{"compound": "columbite-type cadmium metavanadate", "system": "V and Cd on each other's sites, charge: 0", "method": "ML-r2SCAN", "close anti-site pair energy [eV]": 2.31}
{"compound": "calcium disilicide/diamond(110) interface", "method": "ML-r2SCAN", "interface energy E_int [J m-2]": 3.55}
{"compound": "amorphous Co92Sc8", "method": "ML-r2SCAN", "remark": "a learned potential made the glass", "density [g/cm3]": 8.19}
{"compound": "In3Ir2La2", "space_group": "C2/m, monoclinic", "method": "ML-r2SCAN", "predicted band gap [eV]": 0.00}
{"compound": "AlAs16Be4Ga7Ge4", "space_group": "I-42m, tetragonal", "method": "ML-r2SCAN", "shear modulus μ [GPa]": 52}
{"compound": "Ba3GaGe3", "space_group": "Imm2, orthorhombic", "method": "ML-r2SCAN", "plasma frequency [eV]": 2.21}
{"compound": "non-crystalline Ge20Si12Sb68 (at.%)", "method": "ML-r2SCAN", "remark": "a learned potential made the glass", "total dielectric constant (electronic + ionic)": 28.5}
{"compound": "CaO", "space_group": "Fm-3m", "system": "(110) surface, from the bulk band edges", "method": "ML-r2SCAN", "IP [eV]": 4.42}
{"compound": "AgP2Se", "space_group": "Pbca, orthorhombic", "system": "N-on-Se substitution", "method": "ML-DD-RSH-CAM", "remark": "further charges may be stable", "acceptor ionization energy (-1/0) [eV]": 0.49}
{"compound": "C6O2F4 (tetrafluorobenzoquinone)", "space_group": "P21/c, monoclinic", "system": "P-on-C substitution", "method": "an ML model of the study of a defect (r²SCAN+rVV10, against HSE06's band edges)", "remark": "further charges may be stable", "defect formation energy E_f (E_F at midgap, most favorable chemical potentials) [eV]": 2.99}
{"compound": "BiCs2Te4Y", "space_group": "P2/m, monoclinic", "method": "ML-HSE06", "predicted band gap [eV]": 1.97}
{"compound": "Al2HgSeTe3", "space_group": "P1, triclinic", "method": "ML-r²SCAN+rVV10", "remark": "without LO-TO splitting", "highest Γ-point phonon frequency [cm-1]": 357}
{"compound": "CrF6NaRb2", "space_group": "R-3m, rhombohedral", "system": "T = 300 K", "method": "ML-r²SCAN+U", "k_L (no isotope scattering) [W/m-K]": 1.34}
{"compound": "RuRe2O6", "space_group": "Pbcn", "system": "(100) surface", "method": "ML-r2SCAN", "surface energy [J m-2]": 1.71}
{"compound": "CaH6N2O6P2", "space_group": "P21/c, monoclinic", "method": "ML-HSE06", "predicted band gap [eV]": 7.11}
{"compound": "B4Cr3Ta2", "space_group": "C2/m, monoclinic", "method": "ML-r2SCAN", "compression modulus [GPa]": 257}
{"compound": "(11-1)-oriented HgK2O8S2 surface", "space_group": "C2/c, monoclinic", "method": "ML-r2SCAN", "surface energy [J m-2]": 0.25}
{"compound": "CuGeSe7Y3", "space_group": "P63, hexagonal", "system": "Ni-on-Y substitution", "method": "ML-r²SCAN+rVV10 with HSE06 band edges", "remark": "further charges may be stable", "acceptor ionization energy (-1/0) [eV]": 0.40}
{"compound": "Li", "space_group": "P63/mmc", "system": "dilute P solute", "method": "ML-r2SCAN", "solution energy relative to the elemental solute [eV]": -2.23}
{"compound": "Cd2O8Ti3", "space_group": "P63mc, hexagonal", "method": "ML-r²SCANh", "remark": "without LO-TO splitting", "highest Γ-point phonon frequency [cm-1]": 741}
{"compound": "non-crystalline Ge48Te16Se26S10 (at.%)", "method": "ML-r²SCAN with HSE06's shift", "remark": "a learned potential made the glass; this method failed a lab check", "predicted optical band gap (Tauc) [eV]": 0.67}
{"compound": "AgGaMg2Se4", "space_group": "I-42m, tetragonal", "method": "ML-r²SCAN and r²SCAN+rVV10", "electronic dielectric constant": 5.52}
{"compound": "Sm2Si2O7", "space_group": "Fd-3m", "method": "ML-r2SCAN", "valence-band hole effective mass [m_e]": 2.02}
{"compound": "In2GaTe4", "space_group": "I-42m", "system": "(001) surface", "method": "ML-RPBE", "ΔE_H (RPBE) [eV]": 0.35}
{"compound": "Ca2SiO4", "space_group": "P21/c", "system": "(011) surface, from the bulk band edges", "method": "ML-HSE06", "IP [eV]": 6.78}
{"compound": "NaIO2F2", "space_group": "Cmcm", "method": "ML-r²SCAN+rVV10", "electron effective mass [m_e]": 1.68}
{"compound": "Sr2NCl (strontium nitride chloride)", "space_group": "R-3m, rhombohedral", "method": "ML-r²SCAN+rVV10", "remark": "without LO-TO splitting", "highest Γ-point phonon frequency [cm-1]": 395}
{"compound": "(100)-oriented NaBr·2H2O surface", "space_group": "P21/c, monoclinic", "method": "ML-r2SCAN", "IP [eV]": 6.50}
{"compound": "Ga3Ru2", "space_group": "I4/mmm, tetragonal", "method": "ML-r2SCAN", "room-temperature resistivity [μΩ-cm]": 14.5}
{"compound": "Al13MgO32Rb15Sc2Sn", "space_group": "Cm, monoclinic", "method": "ML-r2SCAN", "E_form [eV/atom]": -2.72}
{"compound": "CdO4Os", "space_group": "P2/c, monoclinic", "system": "interstitial Cd diffusion, ion charge: 2, path: the easiest", "method": "ML-r²SCAN on a learned potential's paths", "activation barrier for hopping [eV]": 0.35}
{"compound": "Ti6NbRh5", "space_group": "Immm", "method": "ML-r2SCAN", "predicted band gap [eV]": 0.00}